1. two-layer CdTe2O6: ML-r2SCAN+rVV10 (remark: this method failed a lab check) work of separation 0.638 J/m²
2. bilayer Mg2Al2Se5: ML-r2SCAN+rVV10 (remark: this method failed a lab check) work of separation 0.239 J/m²
3. bilayer ThTe3: ML-r2SCAN+rVV10 (remark: this method failed a lab check) work of separation 0.294 J/m²
4. two-layer GeBi2Te4: ML-r2SCAN+rVV10 (remark: this method failed a lab check) work of separation 0.314 J/m²
5. two-layer NbIrS4: ML-r2SCAN+rVV10 (remark: this method failed a lab check) work of separation 0.346 J/m²
6. two-layer TaHgTe3: ML-r2SCAN+rVV10 (remark: this method failed a lab check) work of separation 0.346 J/m²
7. two-layer ThTe2: ML-r2SCAN+rVV10 (remark: this method failed a lab check) work of separation 0.255 J/m²
8. bilayer TaIrTe2: ML-r2SCAN+rVV10 (remark: this method failed a lab check) work of separation 0.396 J/m²
9. bilayer Lu2CCl2: ML-r2SCAN+rVV10 (remark: this method failed a lab check) work of separation 0.236 J/m²
10. two-layer CoCl2: ML-r2SCAN+rVV10 (remark: this method failed a lab check) work of separation 0.207 J/m²
11. bilayer CrAgP2S6: ML-r2SCAN+rVV10 (remark: this method failed a lab check) work of separation 0.252 J/m²
12. two-layer CuI2: ML-r2SCAN+rVV10 (remark: this method failed a lab check) work of separation 0.241 J/m²